Output of a DFT surrogate

[ML-DFT (r2SCAN)] Hf4Ta6Cd5C5 in P6_3/mmc, No. 194: mean linear CTE at room temperature = 7 ×10⁻⁶ K⁻¹
[ML-r2SCAN+U] BaV16Cd3O32 in C2/m, No. 12: B0 = 147 GPa
[ML-DFT (r2SCAN)] MoGa5 in I4/m: B0 = 101 GPa
[ML-DFT (r2SCAN)] Ni2Fe3AlO8 in P2, No. 3: direction-averaged phonon thermal conductivity of the isotopically pure crystal at room temperature from the Boltzmann transport equation with r2SCAN = 17 W/m·K
[ML-DFT (r2SCAN)] Nb3B2As in P6_3/mmc, No. 194: predicted band-gap energy = 0.0 eV
[ML-DFT-PBEsol] Pt2AuO6 in Pnnm, No. 58: B0 = 187 GPa
[ML-r2SCAN+rVV10] P2_1/m HfTe3(001) on I-42d AgInTe2(001) (remark: this method failed a lab check): W_sep = 0.2 J m⁻²
[ML-DFT (r2SCAN)] CdGa2S4 in C2/m, No. 12: average electron effective mass = 0.26 m_0
[ML-DFT-PBEsol] Ni3H4 in Pm-3m, No. 221: predicted band-gap energy = 0.0 eV
[ML-r2SCAN+rVV10] monolayer WSi2N4 on RuO2(110): work of separation without relaxation = 0.4 J m⁻²
[ML-DFT (r2SCAN)] glassy W-Ta-Ni (11 at.% Ta and 8 at.% Ni, balance W) (remark: a learned potential made the glass): formation energy = 0.3 eV atom⁻¹
[ML-DFT (r2SCAN)] (1 1 0) L21 Fe2ZrSi surface: DFT-r2SCAN HCOO adsorption energy = -3.3 eV